A fitted model's guesses for materials that may not exist

We ran ML-DFT-HSE06 on FrLiB2H8 in P2_1/c and found that its high-frequency dielectric constant is 2.4.
We ran ML-r²SCAN+rVV10 on the tetragonal Sn(101)/hexagonal NdGa2(10-11) interface (remark: this method failed a lab check) and found that its work of separation per unit area is 1.6 J/m2.
When Ag2ZrF6 in P2_1/c is calculated with ML-r²SCAN+rVV10, the CBM effective mass is 0.6 mₑ.
We ran ML-DFT-r2SCAN on a solid solution of cobalt in titanium at a temperature of 700 K and found that its free energy change per solute atom on segregation from the bulk to grain boundaries is -0.7 eV.